formula	space group	theory	conduction-band effective mass [m_e]
Si13H10CrO5S	P-1	ML-r²SCAN+rVV10	3
Mg5NbN5	C2/m	ML-DFT (r2SCAN)	0.4
ordered Mg0.5Zn0.5Se	P-4m2	ML-r²SCAN+rVV10, without spin-orbit coupling, over all directions	0.18
Li2MnSbO6	P-4m2	ML-r²SCAN+U	2.6
C7H4BClF3KO	P21/c	ML-r²SCAN+rVV10	5
NaNp2F9	Pnma	ML-DFT (r2SCAN)	23
UO3	Pm-3m	ML-DFT (r2SCAN)	10
pyrochlore Gd2Hf2O7	-	ML-DFT (r2SCAN)	1.1
FrAuO2	Cmcm	ML-r²SCAN+rVV10	1.7
Cs6Ca3Y4Th3Sn2Se20	C2/m	ML-r²SCAN+rVV10	1.4
Mn3Ti3Sb2O16	P1	ML-r²SCAN+U	4
HgTe3Mo3SeCl7F8	C2	ML-r²SCAN+U+rVV10	5
Sr3MnCu2Re2O13	P-1	ML-hybrid DFT (HSE06)	3
BaCu3GaS4	P3221	ML-DFT (r2SCAN)	0.26
Cs2K4Zn2O5	C2/m	ML-DFT (r2SCAN)	0.4
C11H9N3O2S	P21	ML-r²SCAN+rVV10	7
Lu2Ti2O7	P21	ML-DFT (r2SCAN)	5
Fr5AgBi2	R-3m	ML-r²SCAN+rVV10	0.15
Sr3In2Pb3O12	Ia-3d	ML-r²SCAN+U	0.3
Ca4Ta2O9	Pbcn	ML-DFT (r2SCAN)	2.3
U3O6S2	Amm2	ML-r²SCAN+U	13
Bi3TlNb4O16	P2	ML-r²SCAN+rVV10	2.2
V6Hg3Ru2O23	Cc	ML-r²SCAN, without spin-orbit coupling, over all directions	5
CsLi3S2	P222	ML-r²SCAN+rVV10	0.5